A fitted model's guesses for possibly hypothetical materials (not first-principles results):

[ML-r²SCAN] WZn₂Rh(211) surface (space group P4/mmm): surface energy σ = 2.09 J/m2
[ML-r2SCAN+U] RbBiF₄ (space group R-3m): effective mass of electrons = 1.21 m₀
[ML-r²SCAN] Ti₂V₂Al₃C₆ (space group P6₃/mmc): estimated VBM–CBM gap = 0.00 eV
[ML-r2SCAN with HSE06 band edges] BaSb₂B₂O₇ (space group R32), vanadium dopant on a boron site, growth conditions giving the lowest defect formation energy (remark: further charges may be stable): defect formation enthalpy with the Fermi energy at midgap = 1.20 eV
[ML-r2SCAN+rVV10] a-Ga₂O₃–La₂O₃ (77 mol% Ga₂O₃, 23 mol% La₂O₃) (remark: a learned potential made the glass): ρ = 5.47 g/cm3
[ML-r²SCAN] RbOsF₆ (space group R-3m), evaluated at temperature T = 300 K: lattice thermal conductivity κ_pure of isotopically pure material = 0.81 W m⁻¹ K⁻¹
[ML-r2SCAN+rVV10 with HSE06 band edges] Al₃Sc (111) deposited on Ti-terminated PbTiO₃ (100): Schottky barrier to the conduction band = 0.39 eV
[ML-r²SCAN] body-centered cubic Nb, Zn at infinite dilution: solution energy relative to the elemental solute = -0.06 eV
[ML-r²SCAN] CaZrO3 (space group I4/mcm), temperature: 300: isotope-pure κ_ph at T = 300 K, averaged over directions (BTE, r2SCAN) = 3.22 W m⁻¹ K⁻¹
[ML-r2SCAN+rVV10] ordered Mg₀.₃₇₅Cd₀.₂₅Hg₀.₃₇₅Se(001) surface (space group P2/m): surface energy σ = 0.31 J/m2
[ML-DD-r2SCANH] AgNdW2O8 (space group C2/m) (remark: 4f levels left out): estimated VBM–CBM gap = 5.01 eV
[ML-r²SCAN] MgBeAg₃Sb₃S₈(131) surface (space group P-1): adsorption energy of CO calculated with the r²SCAN functional = -0.53 eV
[ML-r²SCAN] crystalline FeLuC₂/ZrO₂ interface (remark: a learned potential made the glass): work per unit area to separate the interface without relaxation = 2.87 J/m2
[ML-r2SCAN+rVV10] ZnGa2GeN4 (space group Pmn21), temperature: 300: isotope-pure κ_ph at T = 300 K, averaged over directions (BTE, r2SCAN) = 101 W m⁻¹ K⁻¹
[ML-r2SCAN+rVV10] Cu₃Au (111) deposited on β-gallia-type Ga₂O₃ (100) (remark: this method failed a lab check): separation work = 0.75 J/m2
[ML-r²SCAN] BaBi₂O₄ (space group Cmcm), evaluated at temperature T = 300 K: lattice thermal conductivity κ_pure of isotopically pure material = 2.03 W m⁻¹ K⁻¹